Neural-network predictions for real and hypothetical materials (not simulated directly).

When InAs0.6875P0.3125/In0.25Al0.75As0.5Sb0.5 on InP(001) is calculated with ML-HSE06+SOC (remark: this method failed a lab check), the hole barrier from the first layer into the second is -0.2 eV.
We ran ML-HSE06+SOC on the junction between InxGa1−xAs (x = 0.9375) and AlxGa1−xAs (x = 0.0625) on a (110) InP substrate (remark: this method failed a lab check) and found that its hole barrier from the first layer into the second is 0.1 eV.